Neural-network predictions:

Crystal & Space group & Functional & Vibrational Helmholtz energy A_vib at 50 K [meV per atom] \\
\hline
LaScF6 & Pmm2 & ML-r²SCAN & 48.1 \\
Sb2ZnFeO6 & R3 & ML-r²SCAN+U & 58.1 \\